Predictions of a model fitted to DFT for materials that may not exist (not calculations)

[ML-DFT-r2SCAN] In3Zr on amorphous Al2O3 with 4.5 O/nm² between them (remark: a learned potential made the glass; this method failed a lab check): metal gate effective work function = 4.54 eV
[ML-r²SCAN+rVV10] yttrium monoselenide (100)/Co₂FeAl(100) junction (remark: this method failed a lab check): work per unit area to separate the interface into two free surfaces = 2.18 J/m²
[ML-DFT-r2SCAN] Sr₄Hf₂ThP₄O₂₀ [No. 7]: conduction-band effective mass = 12.6 m₀
[ML-HSEsol] elemental phosphorus [No. 36]: static ε_r = 7.8
[ML-r²SCAN+U] Ac₂GeMo₂PbO₁₂ [No. 1]: bulk elastic modulus = 87 GPa
[ML-DFT-r2SCAN] Au8Zn3Sc4ZrF28 [P1]: formation energy = -2.63 eV/atom
[ML-r²SCAN+rVV10] Ho₂HfO₄Se [No. 14]: shear modulus of elasticity = 68 GPa
[ML-DFT-r2SCAN] NiGa₃₂As₃₂ [No. 160]: formation energy = -0.42 eV/atom
[an ML model of a dielectric-dependent hybrid + SOC] sodium tantalate/CaHfₓTi₁₋ₓO₃ (x = 0.25) (substrate: GdScO₃(001)) (remark: this method failed a lab check): conduction band offset (CaHf₀.₂₅Ti₀.₇₅O₃ relative to NaTaO₃) = -0.11 eV
[ML-DFT-PBEsol] ZrTaSi₂AsSe [No. 99]: formation energy = -0.83 eV/atom
[ML-r²SCAN and HSE06] VFe₄BiP₂O₁₄ [No. 65]: static ε_r = 21.8
[ML-DFT-r2SCAN] Na₃TlAg₂SO₂ [No. 72]: conduction-band effective mass = 0.54 m₀